Yes — the room-temperature ML-estimated CTE of LuAu3F12 is 21 10⁻⁶/K.